# ML estimates

## a-B0.8Si0.2O1.6/1L WS2
ML-r²SCAN with hybrid band edges results
remark: a learned potential made the glass; this method failed a lab check
electron barrier height: 3.3 eV

## amorphous Ho0.9Al0.1O1.5 on Ge
ML-r²SCAN with hybrid band edges, after melting in r²SCAN results
remark: this method failed a lab check; 4f levels left out
electron barrier height: 2.6 eV